{"compound": "Cs3PS4", "space_group": "Pnma", "system": "(111) surface", "method": "ML-r2SCAN meta-GGA", "ionization potential (IP) [eV]": 3.97}
{"compound": "CuGa4MnNbZn", "space_group": "P4/mmm, no. 123", "system": "(112)-oriented surface", "method": "ML-r2SCAN meta-GGA", "WF [eV]": 4.46}
{"compound": "Ni(111) on LaOBr(001) (matlockite structure)", "method": "ML-r²SCAN+rVV10", "remark": "this method failed a lab check", "ideal work of separation [J m-2]": 0.53}
{"compound": "ordered Hf1.5Ti0.5Ge3B", "space_group": "Amm2, no. 38", "method": "ML-r2SCAN meta-GGA", "bulk resistivity at room temperature [μΩ cm]": 22.8}
{"compound": "Pt (111) bonded to WO3 (010)", "method": "ML-r²SCAN+rVV10 with HSE06 band edges", "Schottky barrier to the conduction band [eV]": 0.17}
{"compound": "amorphous Si87Mg13 oxide", "method": "an ML model of a learned potential", "ρ [g/cm3]": 2.25}
{"compound": "Ca4O5Zn", "space_group": "I4, no. 79", "system": "(103)-oriented surface, from the bulk band edges", "method": "ML-r2SCAN meta-GGA", "ionization potential (IP) [eV]": 4.40}
{"compound": "FNa3O4Se", "space_group": "P-43m, no. 215", "system": "(110)-oriented surface", "method": "ML-r2SCAN meta-GGA", "ionization potential (IP) [eV]": 6.67}
{"compound": "F6InYb", "space_group": "R-3, no. 148", "method": "ML-r2SCAN meta-GGA", "electronic contribution to the dielectric constant from r2SCAN": 2.25}
{"compound": "As4Ce4IrO6PdY2", "space_group": "P21/m, no. 11", "method": "ML-r2SCAN meta-GGA", "B0 [GPa]": 94}
{"compound": "NiPt2Y", "space_group": "P4/mmm, no. 123", "method": "ML-r2SCAN meta-GGA", "estimated band gap [eV]": 0.00}
{"compound": "iridium containing dissolved molybdenum at 550 kelvin", "method": "ML-r2SCAN meta-GGA", "grain boundary segregation free energy [eV]": -0.16}